Neural-network predictions for possibly hypothetical materials:

With ML-r2SCAN with HSE06's shift, we obtain for amorphous Si62Zn21La17 oxide (remark: a learned potential made the glass; this method failed a lab check) an estimated band gap energy by the Tauc method of 6.03 eV.